Machine-learning estimates, not calculations

[ML-estimated r2SCAN+rVV10] Tc(0001)/NbPd3(001): work of separation = 5.12 J m⁻²
[ML-estimated r2SCAN+rVV10] PrMg2(111)/MgAg(100): work of separation = 1.99 J m⁻²
[ML-estimated r2SCAN+rVV10] AuSn(10-10)/CaTiO3(010) (remark: this method failed a lab check: work of separation): work of separation = 0.64 J m⁻²
[ML-estimated r2SCAN+rVV10] MgIn2S4(100)/YN(100): work of separation = 0.64 J m⁻²